Formula & Symmetry & Functional & Result \\
\hline
BGa7MgSc7V8 (010) surface & C2/m & an ML model of the study of adsorption in HSE06 (starting from r2SCAN's structures) & HSE06 adsorption energy of O -3.06 eV \\
AsPdV6 & Pm-3 & ML-r²SCAN & plasma energy ħω_p 2.24 eV \\